Surrogate-model predictions

Sn(110) (I41/amd) with an YB4(110) (P4/mbm) overlayer / estimated r²SCAN+rVV10 / work of separation: 2.46 J/m²
Bi2Te2Se(0001) (R-3m) with a PbTi3O7(100) (P21/m) overlayer / estimated r²SCAN+rVV10 / work of separation: 0.29 J/m²
Pt3Te4(0001) (R-3m) with a Fe2B(101) (I4/mcm) overlayer / estimated r²SCAN+rVV10 / work of separation: 1.35 J/m²
SrTiO3(110) (Pm-3m) with a KMgF3(100) (Pm-3m) overlayer / estimated r²SCAN+rVV10 / work of separation: 0.77 J/m²
CuAlTe2(110) (I-42d) with an In(101) (I4/mmm) overlayer / estimated r²SCAN+rVV10 (remark: this method failed a lab check: work of separation) / work of separation: 0.57 J/m²
P4/nmm SmSF(001) on P212121 As2O5(100) / estimated r²SCAN+rVV10 / work of separation: 0.97 J/m²
P4mm BaTiO3(100) on P-4m2 Ga2AsP(100) [zincblende (110)] / estimated r²SCAN+rVV10 / work of separation: 0.72 J/m²
Ca(001)/TiO2-terminated SrTiO3(001) / estimated r²SCAN+rVV10 (remark: this method failed a lab check: a work of adhesion's change between two substrates) / work of separation: 2.65 J/m²